fcc In, dilute La impurity | ML-r²SCAN | solution energy referenced to the solute's elemental chemical potential: -1.78 eV
Sn17.9Al10.2In8.4O63.6 glass | ML-r2SCAN+rVV10 (remark: a learned potential made the glass) | energy of formation: -2.12 eV atom⁻¹
LiAgNi<sub>2</sub>F<sub>8</sub> (space group Cmmm) | ML-r²SCAN | heat of formation: -2.06 eV atom⁻¹
face-centered cubic Zn, dilute Pd impurity | ML-r²SCAN | solution energy referenced to the solute's elemental chemical potential: -0.98 eV
La<sub>2</sub>Pd<sub>2</sub>In<sub>3</sub> (space group Pnnm) | ML-r²SCAN | plasma frequency: 2.83 eV
non-crystalline Ge<sub>0.14</sub>As<sub>0.44</sub>Se<sub>0.42</sub> | ML-r2SCAN+D3 (remark: a learned potential made the glass) | predicted E<sub>g</sub> (without band tails): 1.53 eV
HfTa<sub>2</sub>Nb<sub>3</sub>Fe<sub>5</sub>Ag<sub>2</sub>C<sub>2</sub> (space group P6<sub>3</sub>mc) | ML-r²SCAN | predicted E<sub>gap</sub>: 0.00 eV
SrAl<sub>4</sub>O<sub>7</sub> (space group C2/c), (3 1 -1) face | ML-r²SCAN | VBM depth below vacuum: 6.28 eV